Machine-learning estimates, not calculations

According to ML-estimated HSE06, the Al_Si–P_Si pair in zinc blende SiGe (long-range-ordered alloy) has a pair binding energy (Al_Si[−1] + P_Si[+1] -> (Al_Si-P_Si)[0], isolated defects minus complex) of 0.31 eV.
At the ML-estimated HSE06 level, the Y_Si–Zn_Si pair in zircon-type ZrSiO4 shows a pair binding energy (Y_Si[−1] + Zn_Si[−1] -> (Y_Si-Zn_Si)[−2], isolated defects minus complex) of 0.02 eV.
According to ML-predicted HSE06, the B_Hf–Ba_Hf pair in m-hafnium oxide has a pair binding energy (B_Hf[0] + Ba_Hf[0] -> (B_Hf-Ba_Hf)[0], isolated defects minus complex) of 2.32 eV.
According to ML-predicted HSE06, Mn on Ga's site next to Si on Ga's site in β-Ga2O3 (space group C2/m) has a pair binding energy (Fermi level at the host's own trapped hole's level, isolated defects minus complex) of -0.59 eV.
According to estimated HSE06, interstitial Cr next to interstitial Ni in wurtzite GaN (space group P63mc) has a pair binding energy (neutral pair from neutral constituents, isolated defects minus complex) of 0.65 eV.
At the ML-predicted HSE06 level, the Se_O–V_Zn pair in zinc oxide shows a pair binding energy (Se_O[+1] + V_Zn[+1] -> (Se_O-V_Zn)[+2], isolated defects minus complex) of 4.35 eV.
At the ML-estimated HSE06 level, the P_S–Fe_i pair in molybdenite (molybdenum disulfide) (space group P63/mmc) shows a pair binding energy (p-type limit, EF = Ev, isolated defects minus complex) of 1.24 eV.
At the surrogate HSE06 level, the B_Zr–Zn_Hf pair in HZO (space group Pc) (long-range-ordered alloy) shows a pair binding energy (EF = Ev + Eg/2, isolated defects minus complex) of 0.2 eV.
According to surrogate HSE06, the Si_Te–Si_Te pair in zinc telluride has a pair binding energy (Si_Te[−2] + Si_Te[−2] -> (Si_Te-Si_Te)[−4], isolated defects minus complex) of -1.01 eV.
According to ML-HSE06, Mo on Y's site next to Si on Y's site in cubic Y2O3 (space group Ia-3) has a pair binding energy (Mo_Y[+3] + Si_Y[+1] -> (Mo_Y-Si_Y)[+4], isolated defects minus complex) of 0.38 eV.
According to surrogate HSE06, the Nb_Cu–P_Cu pair in cuprite cuprous oxide has a pair binding energy (Nb_Cu[+2] + P_Cu[0] -> (Nb_Cu-P_Cu)[+2], isolated defects minus complex) of 0.5 eV.
At the estimated HSE06 level, the O_P–Be_i pair in gallium phosphide shows a pair binding energy (O_P[+1] + Be_i[0] -> (O_P-Be_i)[+1], isolated defects minus complex) of 1.73 eV.
According to ML-predicted HSE06, the V_O–N_i pair in α-quartz silica has a pair binding energy (n-type limit, EF = Ec, isolated defects minus complex) of 0.72 eV.
According to ML-estimated HSE06, B on Si's site next to Ca on Si's site in β-Si3N4 (space group P63/m) has a pair binding energy (B_Si[−1] + Ca_Si[−1] -> (B_Si-Ca_Si)[−2], isolated defects minus complex) of 0.4 eV.
According to ML-HSE06, Sr on Ga's site next to interstitial H in InGaZnO4 (space group P2/m) (an ordered alloy) has a pair binding energy (Sr_Ga[−1] + H_i[+1] -> (Sr_Ga-H_i)[0], isolated defects minus complex) of 0.72 eV.
According to ML-predicted HSE06, a Ni interstitial defect next to Re substituting for Sn in tetragonal rutile tin dioxide has a pair binding energy (EF = Ev + Eg/2, isolated defects minus complex) of -1.23 eV.
According to estimated HSE06, the C_O–Sr_Al pair in α-alumina (space group R-3c) has a pair binding energy (C_O[+3] + Sr_Al[−1] -> (C_O-Sr_Al)[+2], isolated defects minus complex) of 2.87 eV.
At the surrogate HSE06 level, the Hf_W–Si_W pair in 2H-tungsten disulfide (space group P63/mmc) shows a pair binding energy (Hf_W[−2] + Si_W[−1] -> (Hf_W-Si_W)[−3], isolated defects minus complex) of -0.63 eV.
At the ML-estimated HSE06 level, the S_C–S_C pair in 4H-silicon carbide shows a pair binding energy (S_C[0] + S_C[0] -> (S_C-S_C)[0], isolated defects minus complex) of 0.27 eV.
At the ML-estimated HSE06 level, the Be_Sn–H_i pair in α-tin monoxide shows a pair binding energy (Be_Sn[−2] + H_i[+1] -> (Be_Sn-H_i)[−1], isolated defects minus complex) of 1.21 eV.
According to ML-predicted HSE06, the As_Ti–V_O pair in anatase titanium dioxide has a pair binding energy (As_Ti[−1] + V_O[+2] -> (As_Ti-V_O)[+1], isolated defects minus complex) of 0.79 eV.
At the ML-predicted HSE06 level, As on Ga's site next to a vacancy of Ga in zinc-blende GaAs (space group F-43m) shows a pair binding energy (As_Ga[+2] + V_Ga[−2] -> (As_Ga-V_Ga)[0], isolated defects minus complex) of 1.36 eV.
At the ML-HSE06 level, Be on B's site next to Na on B's site in h-BN (space group P63/mmc) shows a pair binding energy (Be_B[−1] + Na_B[−2] -> (Be_B-Na_B)[−3], isolated defects minus complex) of -1.73 eV.
According to ML-estimated HSE06, Ga on B's site next to a vacancy of B in cubic BAs (space group F-43m) has a pair binding energy (neutral pair from neutral constituents, isolated defects minus complex) of 0.42 eV.
At the ML-estimated HSE06 level, the Cl_S–Li_i pair in cubic zinc sulfide shows a pair binding energy (Cl_S[+1] + Li_i[−1] -> (Cl_S-Li_i)[0], isolated defects minus complex) of 0.89 eV.
According to surrogate HSE06, Cd on La's site next to Li on La's site in rhombohedral LaAlO3 (space group R-3c) has a pair binding energy (Cd_La[+1] + Li_La[+1] -> (Cd_La-Li_La)[+2], isolated defects minus complex) of 0.61 eV.
At the ML-predicted HSE06 level, Ca on Al's site next to interstitial Li in wurtzite AlN (space group P63mc) shows a pair binding energy (EF = Ev + Eg/2, isolated defects minus complex) of 0.86 eV.
According to ML-HSE06, the Be_i–Li_i pair in carbon (space group Fd-3m) has a pair binding energy (n-type limit, EF = Ec, isolated defects minus complex) of 1.82 eV.
At the estimated HSE06 level, B on Ge's site next to Zn on Ge's site in diamond-cubic Ge (space group Fd-3m) shows a pair binding energy (B_Ge[−1] + Zn_Ge[−2] -> (B_Ge-Zn_Ge)[−3], isolated defects minus complex) of -0.6 eV.
At the estimated HSE06 level, the Ga_N–H_i pair in sinoite (disilicon dinitride oxide) shows a pair binding energy (neutral pair from neutral constituents, isolated defects minus complex) of 2.69 eV.
At the ML-HSE06 level, Ge on Ca's site next to a vacancy of Ca in CaF2 (space group Fm-3m) shows a pair binding energy (neutral pair from neutral constituents, isolated defects minus complex) of 7.9 eV.
At the surrogate HSE06 level, As on O's site next to S on O's site in wurtzite BeO (space group P63mc) shows a pair binding energy (EF = Ev + Eg/2, isolated defects minus complex) of 0.38 eV.